Estimates, from a fitted model

Table. ML-estimated total thermal conductivity [W/(m K)].
Zn6Pd14Rh6P13 is 8.9
In2Mg3P4 is 3.10
Cd0.13Zn0.87Te is 3.91
Cu3SnN7 is 4.71
Ti4.922Ge2.173Zn0.8788Al0.0272 is 6.0
Al2C2SiSrZn2 is 5.8
As2CuZn2 is 12.2
Rb3Bi2I6Cl3 (space group P-3m1) is 0.245
GeO8S2 is 4.24
Bi2CaSr2 is 1.22
CdAgBr3 is 0.449
BaP2Sn is 2.68
Ba6O8Si is 1.08
BiCs5F8 (space group I-4m2) is 0.470
K6CaPt3Br14 is 0.61
Mg0.98Ag0.02 is 118
K2FeTl2Cl7 is 0.69
Cl7Sr3Tl is 0.74
LaNaO5S is 2.29
Br2CeO8P2 is 2.48
B3Co is 21.5
AuCs3S2 (space group R-3c) is 0.62
Rb3Bi2Cl9 is 0.375
F3RbTl2 is 0.62